a BaMgIrSi(001) slab (P1) was studied in ML-r2SCAN, where its surface formation energy equals 0.58 J m-2.
a BiGaGe6O16(010) slab (Pmmn) was studied in ML-r2SCAN, where its surface formation energy equals 1.03 J m-2.